Formula, Space group, System, Method, Ionization energy [eV]
trigonal Mg2SnAt6, P-31m, (10-11) facet, ML-r2SCAN+rVV10, 5.8
orthorhombic ordered Mg0.4Zn0.6O, Immm, (010) facet, ML-r2SCAN, 5.0
monoclinic Cs7Hg(AsO4)(SO4)Te2, P21, (001) facet, ML-r2SCAN, 3.2
In2Gd13RhO24, P21, (111) surface, ML-r2SCAN, 4.7
orthorhombic AlAsO4, Pnma, (010) facet, ML-r2SCAN+U, 8.9
triclinic K4Ti9O20, P-1, (011) facet, ML-r2SCAN+U+rVV10, 6.0
rhombohedral NaPS3, R-3, (10-11) facet, ML-r2SCAN+rVV10, 6.0
tetragonal LiZn2AlSe4, I-42m, (102) facet, ML-r2SCAN, 6.0